Estimated by a model fitted to DFT

1. ZrSiO4, interstitial Te atom carrying total charge +2, zircon-type: surrogate r2SCAN diffusion barrier 0.97 eV
2. La2O3, Ga on the O site paired with a O vacancy, q = -1, hexagonal: ML-estimated r2SCAN rate-limiting migration barrier 2.68 eV
3. GaAs, O_As with a neighbouring V_As with charge -2, zinc-blende: ML-estimated r2SCAN rate-limiting migration barrier 2.68 eV
4. Nb [Im-3m], Al_Nb–V_Nb pair, bcc: surrogate r2SCAN migration energy 0.99 eV
5. zinc-blende AlAs, Si(Al) diffusing via V(Al) with charge -2: ML-r2SCAN kinetic barrier to long-range diffusion 2.37 eV
6. wurtzite BeO, Zr substituting Be and migrating via a Be vacancy in the 0 charge state: ML-estimated r2SCAN hopping barrier for long-range diffusion 2.53 eV
7. C, mobile interstitial Zr with charge +2, diamond-cubic: ML-predicted r2SCAN migration enthalpy 2.64 eV
8. SnO2, mobile interstitial Fe in charge state +2, rutile: ML-estimated HSE06 migration enthalpy 0.5 eV
9. bixbyite Y2O3, O-site Cl with an adjacent O vacancy in charge state +3: ML-predicted r2SCAN rate-limiting migration barrier 1.71 eV
10. ZnS, Cu_Zn-V_Zn pair in charge state -3, zinc-blende: ML-predicted r2SCAN migration enthalpy 1.45 eV
11. HfO2 [Pca21], N interstitial, q = +3, polar orthorhombic: ML-estimated r2SCAN activation energy for migration 0.93 eV
12. LaAlO3, B on interstitial sites, q = -1, rhombohedral: ML-predicted r2SCAN migration enthalpy 1.89 eV
13. β-Ga2O3, -1 state of the interstitial P atom: ML-estimated r2SCAN migration barrier 0.99 eV
14. SiC, +3 state of vacancy-assisted Y on Si sites (with V_Si), 3C: ML-predicted HSE06 activation energy for migration 5.92 eV
15. NiSi2 [Fm-3m], substitutional Ag on the Si sublattice diffusing with a Si vacancy, fluorite-type: surrogate r2SCAN migration barrier 1.9 eV
16. BAs, Be_B with a neighbouring V_B with charge -4, zinc-blende: ML-estimated r2SCAN activation energy for migration 3.4 eV
17. ZrO2 [P42/nmc], Ba(i) in the +2 charge state, tetragonal: estimated HSE06 migration barrier 2.03 eV
18. fluorite CaF2, Au interstitial in charge state +1: ML-estimated HSE06 migration barrier 1.28 eV
19. Y3Al5O12, Ga_int carrying total charge +3, garnet: surrogate r2SCAN migration barrier 0.93 eV
20. ZnTe [F-43m], migration of interstitial Ta, zinc-blende, charge +2: ML-HSE06 migration barrier 1.51 eV
21. TiSi2 [Fddd], migration of interstitial O, C54: estimated r2SCAN rate-limiting migration barrier 1.05 eV
22. GaP [F-43m], Ge migration by the interstitial mechanism, zinc-blende, charge -2: ML-r2SCAN migration barrier 1.07 eV
23. rock-salt TiC, Ga on C moving with a neighbouring V_C: ML-predicted r2SCAN migration barrier 4.94 eV
24. rutile TiO2, substitutional Y on the Ti sublattice diffusing with a Ti vacancy in the -5 charge state: surrogate r2SCAN long-range migration barrier 1.99 eV
25. MgO [Fm-3m], Sr in interstitial configuration with charge +2, rock-salt: ML-HSE06 kinetic barrier to long-range diffusion 1.88 eV
26. zinc-blende CdTe, Sn on interstitial sites in the 0 charge state: ML-estimated r2SCAN migration barrier 0.7 eV
27. Si [Fd-3m], migration of interstitial Mg, diamond-cubic, charge 0: ML-estimated r2SCAN diffusion barrier 1.25 eV
28. Al2O3, Sr on interstitial sites in charge state +2, θ-phase: surrogate r2SCAN migration energy 1.12 eV
29. bixbyite Sc2O3, +3 state of substitutional F on the O sublattice diffusing with a O vacancy: estimated r2SCAN kinetic barrier to long-range diffusion 1.08 eV
30. In2O3, interstitial N with charge +1, bixbyite: estimated r2SCAN migration barrier 1.69 eV
31. Ru, Al(Ru) diffusing via V(Ru), hcp: estimated r2SCAN migration barrier 2.12 eV
32. SnO [P4/nmm], Pt_int with charge +1, tetragonal: surrogate HSE06 migration barrier 0.79 eV